Output of a DFT surrogate for real and hypothetical materials (not simulated directly)

With ML-r2SCAN with HSE06 band edges, we obtain for TiAl2 on GaSb(001) (remark: this method failed a lab check) a Schottky barrier Φn of 0.34 eV. Calculations on Cd/AlN(000-1) with ML-r2SCAN with HSE06 band edges (remark: this method failed a lab check) yield a Schottky barrier Φn of 3.84 eV. With ML-r²SCAN, we obtain for La2Mg2Mn10Se2O19 (P42/ncm) an electron effective mass of 1.80 mₑ. With ML-r²SCAN, we obtain for SiTaScLaON glass (20.4 at.% Si, 6.3 at.% Ta, 5.3 at.% Sc, 3.2 at.% La, 56.5 at.% O and 8.4 at.% N) (remark: a learned potential made the glass) a formation energy per atom of -2.83 eV atom⁻¹. With ML-r²SCAN, we obtain for the interface between AuTi and Al2O3 (remark: a learned potential made the glass) an unrelaxed W_sep of 1.98 J/m2. With ML-r2SCAN+rVV10, we obtain for the Na5PaS5(11-2) surface (C2/m) an E_surf of 0.46 J/m2. With ML-r²SCAN, we obtain for SiVIn2 (P4/mmm) a bulk modulus K of 80 GPa. With ML-r2SCAN with HSE06 band edges, we obtain for Nb3Ir/SiGe(100) (remark: this method failed a lab check) a Schottky barrier Φn of 0.57 eV. With ML-HSE06, we obtain for Gd3Ga5O12 garnet a predicted energy band gap of 5.16 eV. With ML-r²SCAN, we obtain for ZrSi/ZnO(000-1) a γ_int of -2.31 J/m2. With ML-r2SCAN with HSE06's shift, we obtain for Se-As-Te glass (30 at.% As and 21 at.% Te, balance Se) (remark: a learned potential made the glass; this method failed a lab check) a predicted Eg (Tauc) of 1.13 eV. With ML-r2SCAN, quasi-harmonic to first order, we obtain for MgGa2P (Cmcm) an average linear CTE at 300 K (r2SCAN) of 18.0 ppm/K.